Estimated by a model fitted to DFT

A complex of a Be substitutional on C and an As substitutional on Si (BeC–AsSi) in 4H-SiC was studied in ML-estimated HSE06 (remark: shallow levels aren't counted), where its transition level below conduction band (+1/0) equals 2.63 eV.
Within ML-HSE06, C on O's site next to Mn on Hf's site in HfO2 [Pca21] (remark: shallow levels aren't counted) is found to have a transition level above valence band (+5/+4) of 2.06 eV.
A complex of a Cu interstitial defect and a Mn substitutional on Ga ($\mathrm{Cu_{i}}$–$\mathrm{Mn_{Ga}}$) in hexagonal GaN was studied in estimated HSE06, where its binding energy (positive if they attract) (Mn_Ga(0) + Cu_i(+1) → Mn_Ga–Cu_i(+1)) equals 0.84 eV.